Output of a DFT surrogate (not calculations).

When CaTiO<sub>3</sub>(001) on a BaSi<sub>2</sub>O<sub>5</sub>(100) substrate, lattice match 2 is calculated with ML-r²SCAN+rVV10 with HSE06 band edges, the valence band offset (CaTiO<sub>3</sub> relative to BaSi<sub>2</sub>O<sub>5</sub>) is 0.39 eV. When a single manganese impurity atom in W (Pm-3n) is calculated with ML-r²SCAN, the solution energy relative to the elemental solute is 0.48 eV.